compound & method & remark & conduction offset (film less substrate) [eV] \\
\hline
Pnma BiF3 (100)/Cccm SrGa2Te4 (010) & ML-r2SCAN+rVV10 with HSE06 band edges & - & 0.7 \\
I4/mmm Ba4As2O(001) on Fm-3m PbSe(100) & ML-r2SCAN+rVV10 with HSE06 band edges & - & 0.9 \\
Fm-3m MnSe (100)/F-43m CdS (110) & ML-r2SCAN+rVV10 with HSE06 band edges & - & 1.3 \\
Pnnm In4Te3 (100)/R-3c NaNO3 (10-11) & ML-r2SCAN+rVV10 with HSE06 band edges & - & -1.1 \\
P4/nmm PrSF (001)/P21/c GeS2 (001) & ML-r2SCAN+rVV10 with HSE06 band edges & 4f levels left out & -1.0 \\
Pnnm FeSe2 (010)/P63/mmc BaAgSb (10-12) & ML-r2SCAN+rVV10 with HSE06 band edges & - & 0.8 \\
Fm-3m LaP (100)/I-42d CuGaSe2 (110) & ML-r2SCAN+rVV10 with HSE06 band edges & - & -0.8 \\
I4/mmm Bi2O2Se(101) on F-43m BAs(110) & ML-r2SCAN+rVV10 with HSE06 band edges & - & -1.1 \\